Neural-network predictions for materials that may not exist (not simulated directly).

Formula	Space group	Method	Vacuum work function [eV]
ZrTe$_2$ (21-31)	P6$_3$/mmc, #194	ML-r2SCAN+rVV10	5.03